Surrogate-model predictions

ML-predicted r²SCAN+rVV10 predicts that RuAl(110) on BaWO4(101) (scheelite structure) (remark: this method failed a lab check: a work of adhesion's change between two substrates) has a W_sep of 0.5 J m⁻².
ML-predicted r²SCAN+rVV10 predicts that P-6m2 MoP(10-10) covered by P6/mmm TaB2(10-12) has a W_sep of 3.5 J m⁻².
ML-predicted r²SCAN+rVV10 predicts that Fd-3m LaPt2(110) covered by Cmcm ZrSi(010) has a W_sep of 2.9 J m⁻².
ML-predicted r²SCAN+rVV10 predicts that Fm-3m Li2Se(111) covered by Pm-3m NiAl(110) (remark: this method failed a lab check: work of separation) has a W_sep of 0.5 J m⁻².
ML-predicted r²SCAN+rVV10 predicts that F-43m BP(111)B on Pmn21 Cu2HgSiS4(010) has a W_sep of 0.7 J m⁻².
ML-predicted r²SCAN+rVV10 gives I4/mmm Na4OI2(001) covered by Fm-3m Th(100) (remark: this method failed a lab check: work of separation) a W_sep of 0.3 J m⁻².
ML-predicted r²SCAN+rVV10 gives Fd-3m C(111) covered by Imm2 Cu2GeTe3(101) (remark: this method failed a lab check: work of separation) a W_sep of 2.7 J m⁻².
ML-predicted r²SCAN+rVV10 gives P63mc PbI2(0001) covered by Pm-3m LaPb3(111) (remark: this method failed a lab check: work of separation) a W_sep of 0.3 J m⁻².